| formula | symmetry | method | Debye temperature [K] |
|---|---|---|---|
| monoclinic bismuth zinc fluoride (Bi<sub>2</sub>ZnF<sub>8</sub>) | P2<sub>1</sub>/c | ML-r²SCAN | 249 |
| BaAg(SeO4)2 | P-1 | ML-r²SCAN | 283 |
| hexagonal In<sub>10</sub>Bi<sub>5</sub>O<sub>12</sub>F<sub>3</sub> | P-6m2 | ML-r²SCAN | 213 |
| monoclinic KHg<sub>7</sub>TeCl<sub>19</sub> | Cm | ML-r2SCAN+rVV10 | 133 |
| monoclinic C<sub>6</sub>H<sub>18</sub>Br<sub>6</sub>Al<sub>2</sub>Pb | P2<sub>1</sub>/c | ML-r2SCAN+rVV10 | 174 |
| orthorhombic Mo-Al compound Mo<sub>3</sub>Al<sub>5</sub> | Cmmm | ML-r²SCAN | 523 |
| monoclinic uranium bismuth oxide (UBi<sub>2</sub>O<sub>6</sub>) | C2/m | ML-r2SCAN+rVV10 | 282 |
| Sc6Ti12Sn4Bi5Te8O5 | P-42m | ML-r²SCAN | 282 |
| hexagonal Tm-Fe-In compound Tm<sub>2</sub>Fe<sub>12</sub>In<sub>7</sub> | P-6 | ML-r²SCAN | 272 |
| triclinic Na<sub>4</sub>ScZn<sub>22</sub>InS<sub>27</sub> | P-1 | ML-r²SCAN | 325 |
| tetragonal dysprosium niobium boride (DyNb<sub>2</sub>B<sub>2</sub>) | I4/mmm | ML-r²SCAN | 424 |
| orthorhombic ScSi<sub>2</sub>Ni<sub>6</sub>B<sub>2</sub> | Immm | ML-r²SCAN | 581 |
| Mg5S8 | C2/m | ML-r²SCAN | 447 |
| RbAlS2 | P-1 | ML-r2SCAN+rVV10 | 207 |
| B6H7FN2O2 | P-1 | ML-r2SCAN+rVV10 | 382 |
| V2Ge3W14Au4 | Pbam | ML-r²SCAN | 325 |
| hexagonal yttrium cobalt aluminum germanide (Y<sub>3</sub>CoAl<sub>3</sub>Ge<sub>2</sub>) | P-62m | ML-r²SCAN | 462 |
| triclinic Ca<sub>2</sub>PbTiSi<sub>2</sub>O<sub>10</sub> | P-1 | ML-r²SCAN | 507 |
| SrY2Mg3Pt3 | Amm2 | ML-r²SCAN | 228 |
| orthorhombic Se<sub>2</sub>NiPt | Pmm2 | ML-r²SCAN | 217 |
| monoclinic Y-Au-In compound Y<sub>3</sub>AuIn | C2/m | ML-r²SCAN | 215 |
| tetragonal Mg-Ni-Ir-Rh compound Mg<sub>6</sub>Ni<sub>4</sub>Ir<sub>19</sub>Rh<sub>10</sub> | P-4m2 | ML-r²SCAN | 392 |
| orthorhombic Y-Pd-Zn compound Y<sub>6</sub>Pd<sub>2</sub>Zn | Fmmm | ML-r²SCAN | 249 |
| tetragonal La-Ni-Co compound La<sub>2</sub>Ni<sub>2</sub>Co | P4/mmm | ML-r²SCAN | 188 |